Rough figures, taken from calculations and perturbed at random

Calculations on N_int^+3 in α-Al2O3 with approximate r2SCAN (remark: r2SCAN's barrier changed by +0.36 eV from the smaller supercell to the larger, so it may not be converged in the cell's size) yield a long-range migration barrier (in all three dimensions) of 3.05 eV.
With approximate HSE06, we obtain for the nearest-neighbour pair of B at a site normally held by Ga and interstitial Be in hexagonal GaN a pair binding energy at total charge +2 of 1.18 eV.
Calculations on the nearest-neighbour configuration of substitutional N on the O site and Sc at a site normally held by Hf in monoclinic HfO2 with approximate HSE06 (remark: N_O–Sc_Hf(+4) has rearranged away from the named sites) yield a binding energy (positive if they attract) (N_O(+4) + Sc_Hf(0) → N_O–Sc_Hf(+4)) of 2.61 eV.
Calculations on the Cu_Zn-H_i complex in wurtzite ZnO (P63mc) with approximate HSE06 yield a binding energy when E_F lies at mid-gap of 0.93 eV.
With approximate HSE06, we obtain for the C-on-Si substitution adjacent to the Al-on-Si substitution in 4H-SiC an energy gain upon Al_Si(0) + C_Si(0) → Al_Si–C_Si(0) of 0.22 eV.
Calculations on a vacancy left by a missing N atom immediately neighbouring S substituting for N in 2H-AlN with approximate HSE06 yield a pair binding energy (S_N(0) + v_N(-1) → S_N–v_N(-1)) of 1.36 eV.
Calculations on zirconium at a silicon site in alpha-quartz SiO2 with approximate HSE06 yield a position of the 0/-1 level above the VBM of 7.46 eV.
With approximate HSE06, we obtain for Zr on In's site next to interstitial O in bixbyite In2O3 a pair binding energy for a Fermi level at the conduction band's bottom of 1.67 eV.
With approximate HSE06, we obtain for the La_Hf-P_Si complex in hafnon, HfSiO4 a transition level above valence band (0/-2) of 5.56 eV.
With approximate HSE06, we obtain for a complex of the O vacancy and K occupying one Sn site at nearest-neighbour separation in α-SnO (P4/nmm) a binding energy of the +1 complex of 0.52 eV.
With approximate HSE06, we obtain for F at a site normally held by O paired with Al at a site normally held by La at nearest-neighbour distance in hexagonal La2O3 (P-3m1) a binding energy (positive if they attract) (Al_La(-1) + F_O(+1) → Al_La–F_O(0)) of 0.75 eV.
Calculations on one C atom in place of a host O atom adjacent to a single Si atom replacing Zr in monoclinic ZrO2 (P21/c) with approximate HSE06 yield a thermodynamic charge transition level (+2/-2) from the valence band of 3.02 eV.
Calculations on As on the Si sublattice and C substituting for Si on neighbouring sites in diamond cubic Si with approximate HSE06 yield a neutral binding energy of -0.43 eV.
Calculations on Be on Ga's site next to a vacancy of Ga in β-Ga2O3 with approximate HSE06 (remark: Be_Ga–v_Ga(+1) can rearrange into a lower defect; a lower state of Be_Ga–v_Ga(+1) may be missing; Be_Ga–v_Ga(0) can rearrange into a lower defect; Be_Ga–v_Ga can rearrange into a lower defect) yield a +1/0 transition level relative to the CBM (downward) of 2.76 eV.